{"formula": "C9H8ClNO3", "sg": "No. 30", "xc": "ML-r²SCAN+rVV10", "hole eff. mass [m_e]": 7}
{"formula": "C8H8BrNO4S", "sg": "P-1", "xc": "ML-r²SCAN+rVV10", "hole eff. mass [m_e]": 8}
{"formula": "In2Re2Se5S2", "sg": "No. 2", "xc": "ML-r²SCAN+rVV10", "hole eff. mass [m_e]": 1.0}
{"formula": "Ba2ScRh3O8", "sg": "C2/c", "xc": "ML-r²SCAN", "hole eff. mass [m_e]": 4}
{"formula": "Fr2SBrClF4", "sg": "No. 14", "xc": "ML-r²SCAN+rVV10", "hole eff. mass [m_e]": 10}
{"formula": "Sr3GeO5", "sg": "No. 130", "xc": "ML-r²SCAN", "hole eff. mass [m_e]": 2.8}
{"formula": "rubidium copper platinum oxide (RbCuPtO4)", "sg": "No. 74", "xc": "ML-r²SCAN", "hole eff. mass [m_e]": 2.6}
{"formula": "LuYMgSnO6", "sg": "Pc", "xc": "an ML model of a calculation of effective masses (r²SCAN on HSE06's structure, without spin-orbit coupling)", "average hole effective mass [m_e]": 4}
{"formula": "strontium platinum tin oxide (Sr7PtSn8O24)", "sg": "No. 82", "xc": "ML-r²SCAN", "hole eff. mass [m_e]": 7}
{"formula": "C7H7FSe", "sg": "No. 33", "xc": "ML-r²SCAN+rVV10", "hole eff. mass [m_e]": 5}
{"formula": "CuBaPtO4", "sg": "Imma", "xc": "ML-r²SCAN", "hole eff. mass [m_e]": 3.0}
{"formula": "barium calcium vanadium oxide (BaCa2V18O48)", "sg": "No. 2", "xc": "ML-r²SCAN+U", "hole eff. mass [m_e]": 11}
{"formula": "CsTlBeF4", "sg": "P21/m", "xc": "ML-r²SCAN+rVV10", "hole eff. mass [m_e]": 2.6}
{"formula": "Cs3RbAu2As2", "sg": "Pm", "xc": "ML-r²SCAN+rVV10", "hole eff. mass [m_e]": 2.0}
{"formula": "potassium platinum sulfide (K2PtS15)", "sg": "No. 9", "xc": "ML-r²SCAN+rVV10", "hole eff. mass [m_e]": 5}
{"formula": "Th13O14Te12", "sg": "No. 139", "xc": "ML-r²SCAN+rVV10", "hole eff. mass [m_e]": 0.6}
{"formula": "MgP2O4", "sg": "No. 135", "xc": "ML-r²SCAN", "hole eff. mass [m_e]": 2.1}
{"formula": "TlAgIr2S4", "sg": "P21", "xc": "ML-r²SCAN+rVV10", "hole eff. mass [m_e]": 1.0}
{"formula": "Ca3LaP3", "sg": "P213", "case": "carriers: holes", "xc": "ML-HSE06 with spin-orbit coupling where it matters, averaged at 300 K, over all directions", "average hole effective mass (HSE06) [m_e]": 0.5}
{"formula": "ScVO2Br2", "sg": "No. 25", "xc": "ML-r²SCAN+U+rVV10", "hole eff. mass [m_e]": 3.2}
{"formula": "BaY2ReIrH12", "sg": "No. 160", "xc": "ML-r²SCAN", "hole eff. mass [m_e]": 6}
{"formula": "YCl3·6H2O", "sg": "No. 13", "xc": "ML-r²SCAN+rVV10", "hole eff. mass [m_e]": 6}
{"formula": "vanadium indium ruthenium oxide (VIn2RuO8)", "sg": "No. 65", "xc": "ML-r²SCAN", "hole eff. mass [m_e]": 1.9}
{"formula": "potassium plutonium oxide (KPu2O6)", "sg": "No. 162", "xc": "ML-r²SCAN", "hole eff. mass [m_e]": 7}